Machine-learning estimates, not calculations

film of ThTe(111) on Pt5Se4(001) / ML-predicted r²SCAN+rVV10 / work of separation per unit area 2.97 J m⁻²
Immm Nb3B4(001) on P42/mnm IrO2(110) / ML-predicted r²SCAN+rVV10 / work of separation per unit area 5.02 J m⁻²
V(110)/molybdenum disilicide-type WSi2(101) / ML-predicted r²SCAN+rVV10 (remark: this method has passed no lab check, and failed one on pairs that react) / interface separation energy 4.55 J m⁻²
Im-3m Na(100) on Fm-3m ThN(100) / ML-predicted r²SCAN+rVV10 / work of separation per unit area 0.52 J m⁻²
film of wurtzite CuI(10-10) on V2O5(001) / ML-predicted r²SCAN+rVV10 / work of separation per unit area 0.35 J m⁻²
film of BaAu2O4(112) on RuSi(110) / ML-predicted r²SCAN+rVV10 / work of separation per unit area 3.96 J m⁻²
Fm-3m Na2O(110) on P42/mnm ZnF2(100) / ML-predicted r²SCAN+rVV10 / work of separation per unit area 0.99 J m⁻²
Mg(0001) on Al2SiO5(001) (andalusite structure) / ML-predicted r²SCAN+rVV10 (remark: this method failed a lab check: a work of adhesion's change between two substrates) / interface separation energy 0.77 J m⁻²